Surrogate-model predictions

{"formula": "SrF2(111) with a TaGe2(0001) overlayer", "xc": "ML-estimated r2SCAN+rVV10", "remark": "this method failed a lab check: work of separation", "work of separation [J/m²]": 0.81}
{"formula": "CuSe2(001) with a TaB(010) overlayer", "xc": "ML-estimated r2SCAN+rVV10", "work of separation [J/m²]": 3.77}
{"formula": "V2AlC(0001) with a TmTl(111) overlayer", "xc": "ML-estimated r2SCAN+rVV10", "work of separation [J/m²]": 3.04}
{"formula": "SiO2(001) (P4_12_12) with a LaMg(100) overlayer", "xc": "ML-estimated r2SCAN+rVV10", "remark": "this method failed a lab check: work of separation", "work of separation [J/m²]": 2.91}
{"formula": "TmAu(111) with a PrB6(111) overlayer", "xc": "ML-estimated r2SCAN+rVV10", "work of separation [J/m²]": 2.1}
{"formula": "Mo2N(100) with a Ta2B(001) overlayer", "xc": "ML-estimated r2SCAN+rVV10", "work of separation [J/m²]": 5.19}
{"formula": "I41/amd YSi2(101) on P63/mmc Pm(0001)", "xc": "ML-estimated r2SCAN+rVV10", "work of separation [J/m²]": 2.55}
{"formula": "La10Si8O3(10-10) with a NiB(010) overlayer", "xc": "ML-estimated r2SCAN+rVV10", "work of separation [J/m²]": 2.21}
{"formula": "P4/mbm Hf3Si2(111) on Pm-3m NdHg(100)", "xc": "ML-estimated r2SCAN+rVV10", "work of separation [J/m²]": 2.7}
{"formula": "P4/mmm TiAlN2(001) [rock salt (100)] on Pm-3m RuAl(100)", "xc": "ML-estimated r2SCAN+rVV10", "work of separation [J/m²]": 6.25}
{"formula": "rutile-type IrO2(101) covered by Sb(0001)", "xc": "ML-estimated r2SCAN+rVV10", "remark": "this method has passed no lab check, and failed one on pairs that react", "work of separation [J/m²]": 1.05}
{"formula": "InP(110) with a CuGaS2(110) overlayer", "xc": "ML-estimated r2SCAN+rVV10", "work of separation [J/m²]": 0.54}
{"formula": "CdO(100) with a CoAl(110) overlayer", "xc": "ML-estimated r2SCAN+rVV10", "remark": "this method failed a lab check: work of separation", "work of separation [J/m²]": 1.6}
{"formula": "Cmcm ZrSi2(001) on Fm-3m Xe(110)", "xc": "ML-estimated r2SCAN+rVV10", "remark": "this method failed a lab check: work of separation", "work of separation [J/m²]": 0.19}
{"formula": "TbAs(100) with a ThSe(100) overlayer", "xc": "ML-estimated r2SCAN+rVV10", "work of separation [J/m²]": 1.47}
{"formula": "P63/mmc Cr2AlC(0001) on I-42d ZnSnSb2(110)", "xc": "ML-estimated r2SCAN+rVV10", "remark": "this method failed a lab check: work of separation", "work of separation [J/m²]": 2.74}
{"formula": "Re(10-11) with a Hf2Te(100) overlayer", "xc": "ML-estimated r2SCAN+rVV10", "work of separation [J/m²]": 3.31}
{"formula": "MgB-terminated aluminium diboride-type MgB2(10−14) covered by Al3Sc(111)", "xc": "ML-estimated r2SCAN+rVV10", "remark": "this method has passed no lab check, and failed one on pairs that react", "work of separation [J/m²]": 2.2}
{"formula": "Ti-terminated aluminium diboride-type TiB2(0001) covered by Y(0001)", "xc": "ML-estimated r2SCAN+rVV10", "remark": "this method has passed no lab check, and failed one on pairs that react", "work of separation [J/m²]": 3.17}
{"formula": "Sr(10-10) with a Zr3O(10-11) overlayer", "xc": "ML-estimated r2SCAN+rVV10", "work of separation [J/m²]": 1.53}
{"formula": "BaNbO3(100) with an AuSn4(010) overlayer", "xc": "ML-estimated r2SCAN+rVV10", "work of separation [J/m²]": 1.11}
{"formula": "SrTiN2(001) with a Ti3InN(100) overlayer", "xc": "ML-estimated r2SCAN+rVV10", "remark": "this method failed a lab check: work of separation", "work of separation [J/m²]": 1.53}
{"formula": "Fm-3m RbI(100) on P63mc CdSe(11-20)", "xc": "ML-estimated r2SCAN+rVV10", "work of separation [J/m²]": 0.32}
{"formula": "Pm-3m YMg(100) on Fm-3m Al(100)", "xc": "ML-estimated r2SCAN+rVV10", "work of separation [J/m²]": 2.32}
{"formula": "NbFeSb(110) with a Ru2Si(010) overlayer", "xc": "ML-estimated r2SCAN+rVV10", "remark": "this method failed a lab check: work of separation", "work of separation [J/m²]": 3.96}
{"formula": "MoN-terminated δ-MoN-type MoN(11−20) covered by Tl(0001)", "xc": "ML-estimated r2SCAN+rVV10", "remark": "this method has passed no lab check, and failed one on pairs that react", "work of separation [J/m²]": 1.52}
{"formula": "TiSi-terminated Mn5Si3-type Ti5Si3(10−11) covered by Pd(111)", "xc": "ML-estimated r2SCAN+rVV10", "remark": "this method has passed no lab check, and failed one on pairs that react", "work of separation [J/m²]": 4.54}
{"formula": "FeP2(101) with a Ba2ZnN2(001) overlayer", "xc": "ML-estimated r2SCAN+rVV10", "work of separation [J/m²]": 1.35}
{"formula": "P63/mmc Nb2AlC(0001) on R-3m Ba3V2O8(0001)", "xc": "ML-estimated r2SCAN+rVV10", "remark": "this method failed a lab check: work of separation", "work of separation [J/m²]": 0.38}
{"formula": "PbI2(0001) [4H polytype] with a BaCu2S2(001) overlayer", "xc": "ML-estimated r2SCAN+rVV10", "work of separation [J/m²]": 0.36}
{"formula": "Im-3m Na(110) on Pm-3m YB6(111)", "xc": "ML-estimated r2SCAN+rVV10", "work of separation [J/m²]": 0.83}
{"formula": "scheelite-type PbWO4(001) covered by Hf(0001)", "xc": "ML-estimated r2SCAN+rVV10", "remark": "this method failed a lab check: a work of adhesion's change between two substrates", "work of separation [J/m²]": 2.6}